# Values estimated by a neural network for known or invented materials (not calculations)

cubic SrF₂(111)/orthorhombic PbCl₂(101) was studied in ML-r2SCAN+rVV10 with HSE06 band edges, where its valence offset (film less substrate) equals -2.1 eV.
Within ML-HSE06, the (010) surface plane of magnesium niobium nitride (Mg₂NbN₃) in Cmc2₁ (from the bulk band edges) is found to have an ionization energy of 5.2 eV.